compound & symmetry & system & theory & remark & result \\
\hline
TlSr3O2 & F-43m & - & ML-r2SCAN+U & - & shear modulus 24.9 GPa \\
LaHfCo10 & Pmmm & - & ML-r²SCAN & - & plasma frequency 3.49 eV \\
BiHgO$_3$ & R-3c & - & ML-r²SCAN & - & mean linear thermal expansion at 300 K 10.6 ppm/K \\
Br solute in Al at 650 K & - & - & ML-r²SCAN & - & free energy of segregation to grain boundaries -1.62 eV \\
Ca$_4$Gd$_2$V$_2$Sb$_2$O$_{13}$ & R-3 & (02-21) face & ML-r²SCAN & - & ionization energy 3.29 eV \\
Cd$_4$SnAs$_4$ & P-43m & - & ML-PBEsol & - & phonon-limited resistivity at 300 K 68 μΩ cm \\
PbB4O7 & Pmn21 & - & ML-HSE06 & - & predicted band gap 5.65 eV \\
Na$_4$Sr$_{12}$SiNi$_3$S$_{12}$ & I-43m & - & ML-r2SCAN+rVV10 & - & hole mass 5.8 m_e \\
La$_2$Sn$_5$ on a Si (100) substrate, with Cl segregation & - & - & ML-r²SCAN & - & interface energy 0.20 J/m² \\
amorphous Sb23As16S24Se37 & - & - & ML-r2SCAN with HSE06's shift & a learned potential made the glass; this method failed a lab check & predicted Tauc gap 1.57 eV \\
CdZr(AsO$_4$)$_2$ & C2/m & O monovacancy & ML-DD-RSH-CAM & further charges may be stable & transition level above valence band (0/-1) 5.55 eV \\
Bi$_2$Te$_2$S homobilayer & - & - & ML-r2SCAN+rVV10 & this method failed a lab check & work of separation 0.289 J/m² \\
SrCaGe$_2$P$_4$ & I-4 & - & ML-r²SCAN & - & static dielectric constant 19.9 \\
Sr$_{0.5}$Ca$_{0.5}$TiO$_3$/KTa$_{0.5}$Nb$_{0.5}$O$_3$ heterojunction on a (001) Sr$_{0.5}$Pb$_{0.5}$SnO$_3$ substrate & - & - & an ML model of a dielectric-dependent hybrid with spin–orbit coupling & this method failed a lab check & hole barrier from the first layer into the second 0.17 eV \\
ScHf$_3$Ge$_4$ & Pmm2 & - & ML-r2SCAN+rVV10 & - & shear modulus 69 GPa \\
ScH$_2$ on an In$_2$AsP (001) substrate & - & - & ML-r²SCAN & - & interface energy -0.13 J/m² \\
Zr$_2$InP$_3$N$_8$O$_4$ & Cmc2$_1$ & - & ML-r2SCAN+U & - & formation energy -1.57 eV/atom \\
Zn$_2$SbPI$_7$Cl$_7$ & R3m & - & ML-r2SCAN+rVV10 & - & formation energy -0.68 eV/atom \\
Rh$_2$Pt$_5$ & Ibam & - & ML-r²SCAN & - & predicted band gap 0.00 eV \\
a-Y$_{0.6}$Si$_{0.4}$O$_{1.7}$ in contact with Ge & - & - & ML-r2SCAN with hybrid band edges & a learned potential made the glass; this method failed a lab check & electron barrier 3.23 eV \\
rhombohedral CaGa$_2$As$_2$ (10-14) on an ε-GaSe (0001) substrate & - & - & ML-r2SCAN+rVV10 & this method failed a lab check & work of separation 0.33 J/m² \\
a-Hf$_{18.3}$Zr$_{12.6}$Si$_{7.3}$O$_{32.8}$N$_{29.1}$ & - & - & ML-r2SCAN+rVV10 & a learned potential made the glass & density 7.34 g/cm³ \\
largely disordered CaW–a-HfO$_2$ interface & - & - & ML-r²SCAN & a learned potential made the glass; this method failed a lab check & effective work function 3.34 eV \\
a-Sr-Ta-O (cation ratio Sr:Ta = 91:9) & - & - & ML-r²SCAN & a learned potential made the glass & static dielectric constant 14.1 \\
Na$_3$SnBi$_2$ & C2/m & (001) face & ML-r2SCAN+rVV10 & - & work function 2.98 eV \\
FrKTe3 & Ibam & - & ML-r2SCAN+rVV10 & - & formation energy -0.85 eV/atom \\
antifluorite K$_2$Te (111)/cubic CuBr (110) heterojunction & - & - & ML-r2SCAN+rVV10 with HSE06 band edges & - & valence offset (film less substrate) 0.47 eV \\
Ca$_2$Gd$_2$Fe$_4$S$_6$O$_{25}$ & P3m1 & - & ML-HSE06 & - & electronic permittivity 2.92 \\
ordered MgTe$_{0.875}$S$_{0.125}$ & P-43m & substitutional Fe on the Te site, at the allowed chemical potentials that minimize its formation energy & ML-r2SCAN with HSE06 band edges & further charges may be stable & formation energy with Fermi level in mid gap 2.79 eV \\
La$_5$Pt$_2$Si$_2$ & Cmce & - & ML-r²SCAN & - & formation energy -0.92 eV/atom \\
amorphous Al0.9Nb0.1Te1.6 on Ge & - & - & ML-r2SCAN with hybrid band edges & a learned potential made the glass; this method failed a lab check & electron barrier 1.66 eV \\
Er3Th6PoTe5S6 & P-3m1 & (10-12) surface & ML-r²SCAN & - & surface energy 0.62 J/m2 \\